| Compound | Symmetry | Method | Effective hole mass [mₑ] |
|---|---|---|---|
| Mn3Zn9Cd6Co2Se20 | P-1, triclinic | ML-r2SCAN | 2.00 |
| Cs3Hg2Cl7 | I4/mmm | ML-r²SCAN+rVV10 | 0.95 |
| thorium indium tungsten nitride (Th6In3WN13) | P-1, triclinic | ML-r2SCAN | 1.67 |
| Na5Tb4Sn4O16F | I-4, tetragonal | ML-r2SCAN | 6.1 |
| SrV2CoPtO9 | P4_2nm, tetragonal | ML-r²SCAN+U | 8.0 |
| strontium manganese vanadium oxide (SrMnV2O8) | C2/m, monoclinic | ML-r²SCAN+U | 3.01 |
| nickel rhenium fluoride (NiReF6) | R-3, rhombohedral | ML-r2SCAN | 14.1 |
| C14H18ClNO2 | P-1, triclinic | ML-r²SCAN+rVV10 | 10.7 |